A fitted model's guesses for materials that may not exist (not calculations).

When a neutral O monovacancy in Ba2Bi2O5 (Pnma) is calculated with ML-r2SCAN meta-GGA, the vacancy-induced change in total magnetic moment is 0.000 Bohr magnetons. We ran ML-r2SCAN meta-GGA on a neutral Ag monovacancy in Cd3Si5Ag6Te18 (P4/mmm) and found that its vacancy-induced change in total magnetic moment is 0.002 Bohr magnetons. When a neutral Cu monovacancy in Cu2CdGeMnS3 (Cm) is calculated with ML-r2SCAN meta-GGA, the vacancy-induced change in total magnetic moment is 0.007 Bohr magnetons. We ran ML-r2SCAN meta-GGA on a neutral N vacancy in Be5ZnN4 (Pmma) and found that its vacancy-induced change in total magnetic moment is 0.641 Bohr magnetons. When a neutral O monovacancy in Ni2GeO4 (Pnma) is calculated with ML-r2SCAN meta-GGA, the vacancy-induced change in total magnetic moment is 0.000 Bohr magnetons. We ran ML-r2SCAN meta-GGA on a neutral O vacancy in BaRaScAsO6 (Fm-3m) and found that its vacancy-induced change in total magnetic moment is 0.002 Bohr magnetons. We ran ML-r2SCAN meta-GGA on a neutral C monovacancy in Pr2Ru2C3 (P2_1/c) (remark: 4f moments left out) and found that its vacancy-induced change in total magnetic moment is 0.004 Bohr magnetons. We ran ML-r2SCAN meta-GGA on a neutral N vacancy in BeThN2 (P21/c) and found that its vacancy-induced change in total magnetic moment is 0.651 Bohr magnetons.